FeCrSi [Pnma], (2 1 0) face by ML-r2SCAN -> work function Φ 4.68 eV
La₃AsO₆ [I422], arsenic on the lanthanum site (As_{La}) by ML-HSE06 (remark: further charges may be stable) -> (0/-1) CTL above the VBM 3.05 eV
ZrAsS [P2₁/m] by ML-r2SCAN+rVV10 -> predicted E_g 0.00 eV
SrZn₁₅SeS₁₅ [Pmc2₁] by ML-DD-r2SCANH with spin-orbit coupling -> predicted E_g 3.63 eV
Ge5Bi6 [R-3m] by ML-r2SCAN, from the Fermi surface -> ⟨ħω_p⟩ 4.27 eV
SrHfS3 [Pnma], Ca on Hf's site by an ML model of the study of a defect (r2SCAN, against HSE06's band edges) (remark: further charges may be stable) -> formation energy of the defect with the Fermi level at mid-gap, under growth conditions that favour it 1.17 eV
a-Co₀.₄₆B₀.₃₅P₀.₁₉ by ML-r2SCAN (remark: a learned potential made the glass) -> energy of formation -0.11 eV atom⁻¹
Gd₁₁Y₅O₂₄ [C2], neutral oxygen vacancy (V_{O}), O-rich chemical potentials by ML-r2SCAN -> defect formation enthalpy ΔH_f 6.71 eV
a-HfSiO₄ with a ReRh overlayer by ML-r2SCAN (remark: a learned potential made the glass) -> ideal work of separation with unrelaxed surfaces 1.00 J/m²
Ag₅BiSe₆ [Imma] by ML-r2SCAN -> Drude plasma energy ħΩ_p 3.41 eV
Ti₄Ga₅Sn [P4/m], (1 2 1) face by ML-r2SCAN -> H adsorption energy (r2SCAN) -0.65 eV
K6Np3Sb4As2S18 [C2/m] by ML-r2SCAN+rVV10 (remark: without LO-TO splitting) -> top zone-centre optical mode 378 cm^-1